Surrogate-model predictions

{"formula": "monoclinic ZrO₂", "sg": "P2₁/c", "case": "C interstitial adjacent to the vanadium interstitial", "xc": "ML-predicted HSE06", "remark": "shallow levels aren't counted", "transition level above valence band (-1/-2) [eV]": 4.75}
{"formula": "w-AlN", "case": "Re-on-Al substitution directly beside Ti at a site normally held by Al", "xc": "ML-predicted HSE06", "remark": "shallow levels aren't counted", "ε(0/-1) above the valence band maximum [eV]": 4.43}
{"formula": "monoclinic HfO2", "case": "nearest-neighbour configuration of an interstitial Cu atom and the F interstitial", "xc": "surrogate HSE06", "remark": "shallow levels aren't counted", "position of the 0/-2 level above the VBM [eV]": 5.06}
{"formula": "β-Ga2O3", "case": "one Co atom in an interstitial position adjacent to a single Ag atom replacing Ga", "xc": "ML-HSE06", "remark": "shallow levels aren't counted", "ε(0/-1) referenced to the valence band edge [eV]": 3.41}
{"formula": "4H-SiC", "sg": "P63mc", "case": "complex of In in place of one C atom and a Sc atom occupying a Si site", "xc": "estimated HSE06", "remark": "shallow levels aren't counted", "(+1/0) level measured from the valence band maximum [eV]": 0.95}
{"formula": "α-Al2O3", "sg": "R-3c", "case": "complex of a Be atom occupying an Al site and a F interstitial", "xc": "estimated HSE06", "remark": "shallow levels aren't counted", "+2/+1 ionization level above the VBM [eV]": 0.35}
{"formula": "HfZrO4", "sg": "Pc", "case": "Ca_Hf-Ta_Zr complex, an ordered alloy", "xc": "ML-estimated HSE06", "remark": "shallow levels aren't counted", "(+1/-1) level measured from the valence band maximum [eV]": 0.99}
{"formula": "wurtzite GaN", "case": "Ga atom at an interstitial site beside a Ga atom at an interstitial site", "xc": "surrogate HSE06", "remark": "shallow levels aren't counted", "+1/0 charge-state transition energy above the VBM [eV]": 2.83}